Estimates from a network trained on simulations for possibly hypothetical materials (not first-principles results):

With ML-DFT-r2SCAN, we obtain for a TiRh₃ contact to 6H-SiC(0001) a specific interface energy γi of 0.8 J m-2. Calculations on Al₂SnSe₄F₂ (Pnma) with ML-DFT-HSE06 yield an estimated energy band gap of 2.3 eV. With ML-DFT-r2SCAN, we obtain for Ge₀.₂₇Sb₀.₀₆Te₀.₃₆Se₀.₃₁ glass (remark: a learned potential made the glass) an εs of 18. With ML-DFT-r2SCAN, we obtain for BaTi(AsO₄)₂ (C2/m) (remark: without LO-TO splitting) a maximum zone-center phonon frequency (no LO-TO splitting) of 959 cm^-1. With ML-r2SCAN+rVV10 with HSE06 band edges, we obtain for S_P in ordered InAs₀.₂₅P₀.₇₅ (P-43m) (remark: further charges may be stable) a (+/0) thermodynamic transition level above the valence band edge of 1.1 eV. With ML-HSE06 + spin-orbit coupling, we obtain for the InAs/In₀.₆₈₇₅Ga₀.₃₁₂₅P heterojunction, (001) orientation, at the in-plane lattice constant of InP (remark: this method failed a lab check) a valence band step from In₀.₆₈₇₅Ga₀.₃₁₂₅P to InAs of 0.5 eV. Calculations on Mn4ZnTe4Se (R3m) with ML-DFT-r2SCAN yield an enthalpy of formation of -0.6 eV/atom. With ML-DFT-r2SCAN, we obtain for CaAgZn₄ (F-43m) a shear modulus G of 34 GPa.